| compound | space group | system | theory | remark | result |
|---|---|---|---|---|---|
| Ni3Ru2Ge | Cmmm | Ge–Ru antisite pair, charge: 0 | ML-r2SCAN | - | defect formation energy E_form of a closely spaced antisite pair 0.31 eV |
| amorphous In11Se77Te12 | - | - | ML-r2SCAN+rVV10 | a learned potential made the glass | modulus of elasticity 17.4 GPa |
| ZnNa3F7 | Cm | - | ML-HSE06 | - | estimated electronic band gap 1.59 eV |
| amorphous Sc0.51Si0.49O1.745 | - | - | ML-HSE06 | a learned potential made the glass | estimated Eg including tail states 5.54 eV |